Estimated by a model fitted to DFT

Task: estimate the ML-HSE06 result for the Li_{Zr}-v_{O} complex in baddeleyite (ZrO2).
Answer: binding energy (positive if they attract) (between neutral defects) 6.57 eV

Task: estimate the estimated HSE06 result for the N_{O}-Fe_{i} complex in alpha-Al2O3 (R-3c) (remark: shallow levels aren't counted).
Answer: transition level below conduction band (+3/+2) 7.26 eV

Q: What does ML-predicted HSE06 give for the Cl_{C}-N_{C} complex in 4H-SiC?
A: The binding energy (positive if they attract) (Cl_C(0) + N_C(+1) → Cl_C–N_C(+1)) is 0.28 eV.

Task: estimate the surrogate HSE06 result for the Lu_{Hf}-Cr_{i} complex in monoclinic HfO2.
Answer: binding energy (positive if they attract) (Lu_Hf(-1) + Cr_i(+4) → Lu_Hf–Cr_i(+3)) 1.19 eV

Task: estimate the ML-estimated HSE06 result for Ag on Si's site next to I on O's site in α-quartz SiO2 (P3221) (remark: shallow levels aren't counted).
Answer: transition level above valence band (+2/+1) 1.05 eV

Q: What does ML-predicted HSE06 give for the P_{N}-Co_{i} complex in GaN?
A: The binding energy (positive if they attract) (Fermi level at the valence band's top) is 0.34 eV.

Task: estimate the ML-predicted HSE06 result for Au on Si's site next to interstitial Co in diamond cubic Si (Fd-3m).
Answer: binding energy (positive if they attract) (Au_Si(0) + Co_i(+1) → Au_Si–Co_i(+1)) 0.65 eV